Machine-learning estimates, not calculations

Formula & Case & Theory & Remark & Result \\
\hline
w-AlN & Al-site Ca adjacent to N-site P (Ca_{Al}–P_{N}) & ML-predicted HSE06 hybrid DFT & - & binding energy (positive if they attract) (Ca_Al(0) + P_N(+2) → Ca_Al–P_N(+2)) 1.8 eV \\
monoclinic ZrO2 & Zr-site Ti adjacent to K at an interstitial site (Ti_{Zr}–K_{i}) & estimated HSE06 hybrid DFT & shallow levels aren't counted & transition level above valence band (+2/+1) 0.32 eV \\